Estimates, from a fitted model

For each compound: ML-estimated Debye temperature [kelvins]; ML-estimated melting point [K]; ML-estimated total thermal conductivity [W/(m K)]; ML-estimated highest phonon frequency [cm⁻¹]
Li0.88Nb3O0.7N3.3, 463 2185 15.3 720
La3CrS6 (Pnnm), 300 1791 1.15 360
BaSmCuTe3, 179 1437 0.92 160
Cu9Bi2O, 231 1025 24.1 330
NaRu2Bi2, 178 1131 6.8 260
NdLaO3, 381 2478 2.18 560
CuZn2Pd4Cr, 293 1351 38.1 240
V7Fe3B8, 827 2363 30.0 770
Re7V3, 343 2444 14.9 250
Ta0.96Nb0.04Ag0.3S2, 239 1657 2.76 440
Tb3Ge7P4 (C2/m, no. 12), 340 1304 12.7 350
ScPRu, 440 2045 17.9 390
SmAlTe3, 185 1255 0.71 310
YTlNi4, 299 1447 15.3 280
AgMo2S4, 241 1376 3.02 450
Pb2PtO, 148 1101 11.9 280
Si3PrNi, 437 1639 23.4 390
Er5Cl24, 154 530 1.24 390
La3(Ge3Fe4)2, 347 1470 2.75 290
NaAs, 242 859 1.38 250
YTa6Sn6, 315 1908 6.4 260
CsPr3Zr6F34, 300 1081 1.61 660
GdBe2, 375 1586 18.1 470
IrNiSn, 277 1463 12.9 250